Approximate values from a learned model (not calculations)

We ran ML-r²SCANh on MgRuPd2N3 (space group P63/mmc, No. 194) and found that its formation enthalpy is 0.0 eV/atom.

We ran ML-r²SCAN+rVV10 on the SrBi3(211) surface (space group Pm-3m, No. 221) and found that its surface energy per unit area is 0.5 J/m2.

When Na3CuAl4Si8O24 (space group P2, No. 3) is calculated with ML-DFT (r2SCAN), the bulk modulus is 148 GPa.

When BaYBSe4 (space group P21/m) is calculated with ML-r²SCAN+rVV10, the formation enthalpy is -1.6 eV/atom.

We ran ML-r²SCAN+rVV10 on the SnS monolayer/Bi(0001) interface and found that its ideal work of separation (unrelaxed) is 0.4 J/m2.

When ScPd2Ga on ZnTe(001) is calculated with ML-DFT (r2SCAN), the interface energy E_int is 0.3 J/m2.

We ran ML-r²SCAN+rVV10 on the Cr3S4(0001) surface (space group P63/m, No. 176) and found that its WF is 4.6 eV.

We ran ML-r²SCAN+rVV10 on YZn(111) (Pm-3m)/Cu3AsS4(110) (Pmn21) (remark: this method failed a lab check) and found that its interface separation energy is 3.9 J/m2.

We ran ML-r²SCAN+D3 on non-crystalline Ge35Si16Te12Se37 (at.%) (remark: a learned potential made the glass) and found that its formation energy is -0.1 eV/atom.

When Al5Cu8Bi3O16 (space group P63/mmc) (temperature: 300) is calculated with ML-DFT (r2SCAN), the directionally averaged lattice thermal conductivity κl at 300 K for a monoisotopic composition (Peierls–Boltzmann equation, r2SCAN) is 7 W/m-K.

When amorphous La95Hf5 oxynitride with 11% N is calculated with ML-r²SCAN+rVV10 (remark: a learned potential made the glass), the formation energy is -3.4 eV/atom.

We ran ML-HSE06+D3 on a neutral missing Se atom (VSe) in Bi2GeSe5 (space group Pnma, No. 62) (Se-rich regime) and found that its E_f is 1.0 eV.